Machine-learning estimates for possibly hypothetical materials (not simulated directly)

Calculations on Li4Tb5Pr15Sn12 (Cm, monoclinic) with ML-r2SCAN (remark: 4f levels left out) yield a predicted VBM–CBM gap of 0.00 eV.
With ML-r2SCAN, we obtain for K4LaNb5O15 (C2/m) a predicted VBM–CBM gap of 0.00 eV.